Within ML-r2SCAN+rVV10 with HSE06 band edges, a film of Rh (111) on AlN (10−10) is found to have an electron barrier of 3.43 eV.